Surrogate-model predictions for materials that may not exist.

Compound	Symmetry	Method	RPBE-calculated chlorine adsorption energy ΔE_Cl* [eV]
platinum digermanide(101) slab	Pnnm	ML-RPBE	-0.54